Crystal, Space group, Method, Remark, Result
film of CrB on AlGaAs₂(001), -, ML-DFT (r2SCAN), -, interface energy 2.31 J/m²
PtAl2 on ZnO(0001), -, ML-r2SCAN with HSE06 band edges, this method failed a lab check, electron barrier -0.84 eV
BiOI monolayer contacted by NiAl(110), -, ML-r2SCAN+rVV10, -, unrelaxed work of separation 0.29 J/m²
NbTaN, P4/nmm, ML-DFT (r2SCAN), -, estimated band gap 0.00 eV